* a-ZrO2–Re3Ba interface: ML-r2SCAN (remark: a learned potential made the glass; this method failed a lab check) metal gate effective work function 3.5 eV
* a-ZrO2–V3Pd interface: ML-r2SCAN (remark: a learned potential made the glass; this method failed a lab check) metal gate effective work function 4.1 eV
* a-Al2O3–crystalline Ag3Ta interface, interfacial oxygen 2 nm⁻²: ML-r2SCAN (remark: a learned potential made the glass; this method failed a lab check) metal gate effective work function 4.4 eV
* a-HfO2–RuPd interface: ML-r2SCAN (remark: a learned potential made the glass; this method failed a lab check) metal gate effective work function 4.6 eV